Properties predicted by machine learning for possibly hypothetical materials (not simulated directly):

[ML-r2SCAN+rVV10] ZnGeSb₂ (#122): mean lattice thermal conductivity with one isotope of each element at 300 K by the Boltzmann equation in r2SCAN = 17.4 W/(m K)
[ML-r2SCAN and r2SCAN+rVV10] CsSmGeSe₄ (#19): static dielectric constant = 9.7
[ML-r2SCAN meta-GGA] NaUCl6 (C2/m): electronic permittivity = 3.06
[ML-r2SCAN meta-GGA] LaY7Bi4Pd8 (P4/mbm): formation energy = -0.99 eV per atom
[ML-r2SCAN meta-GGA] CaTe₄Mo₄O₂₄ (#35): formation energy = -1.62 eV per atom
[ML-r2SCAN meta-GGA] Ta (Fm-3m), dilute Ge solute: heat of solution from its element = -0.54 eV
[ML-HSE06 hybrid DFT] AgBiMo2O8 (I-4m2), (101) surface, from the bulk band edges: ionization energy = 6.81 eV
[ML-r2SCAN meta-GGA] magnesium tungsten nitride (Mg₂WN₃) (#2), at 300 kelvin: isotopically pure lattice thermal conductivity = 11.0 W/(m K)
[ML-r2SCAN+D3] non-crystalline Ga-As (28 at.% As, balance Ga) (remark: a learned potential made the glass): formation energy = -0.43 eV/atom
[ML-r2SCAN with HSE06 band edges] La₂Ti₂SiO₉ (#12), Al_Si (remark: further charges may be stable): transition level above valence band (0/-1) = 0.89 eV
[ML-r2SCAN meta-GGA] intermetallic Sc₂Cu₃Co(011̄5) surface (#166): surface energy = 1.70 J/m²
[ML-r2SCAN+rVV10 with HSE06 band edges] rhombohedral UO₂F₂(0001) covered by fcc Cu(111) (remark: this method failed a lab check): electron barrier = 0.86 eV
[ML-r2SCAN with HSE06's shift] Si₃₄.₂Bi₅.₁O₂₉.₇N₃₀.₉ glass (remark: a learned potential made the glass; this method failed a lab check): predicted Tauc gap = 3.92 eV
[ML-r2SCAN+rVV10 with HSE06 band edges] SnSe(010) [Cmcm] covered by rock-salt NdSb(100) (remark: this method failed a lab check; 4f levels left out): electron barrier = 0.18 eV
[ML-HSE06 hybrid DFT] francium sodium fluoride (FrNa₂F₃) (#139): electronic permittivity = 2.16
[ML-r2SCAN meta-GGA] barium copper silver germanide (BaCuAgGe₂) (#119): shear modulus = 35.6 GPa
[ML-r2SCAN meta-GGA] intermetallic W₃Ir (#223): bulk modulus = 342 GPa
[ML-r2SCAN meta-GGA] amorphous SiO2/HfO2 with an oxide layer of Sn, at 3.6×10¹⁴ cations/cm² (remark: a learned potential made the glass; this method failed a lab check; the HfO2 is largely crystalline): threshold shift = -0.016 V
[ML-r2SCAN+U] Mn2PdO6 (C2/m), Mn and Pd on each other's sites, charge: 0: energy to exchange two nearby atoms = 0.33 eV
[ML-r2SCAN and r2SCAN+rVV10] Mn₄Cd₂TeSe₄S (#12): static dielectric constant = 12.7
[ML-r2SCAN+U] strontium titanium zirconium oxide (Sr₃TiZr₂O₉) (#166): bulk modulus = 170 GPa
[ML-HSE06 + spin-orbit coupling] junction between In₀.₃₇₅Al₀.₁₈₇₅Ga₀.₄₃₇₅Sb and Al₀.₈₇₅Ga₀.₁₂₅As₀.₂₅Sb₀.₇₅ (substrate: GaSb(001)) (remark: this method failed a lab check): hole barrier from the first layer into the second = 0.51 eV
[ML-r2SCAN meta-GGA] NaHGa₂Si₄O₁₂ (#5): mean lattice thermal conductivity with one isotope of each element at 300 K by the Boltzmann equation in r2SCAN = 4.9 W/(m K)
[ML-r2SCAN+rVV10 with HSE06 band edges] film of tetragonal InGaP₂(100) [zincblende (110)] on orthorhombic Sb₂Se₃(101), coincidence cell 2: valence offset (film less substrate) = 0.38 eV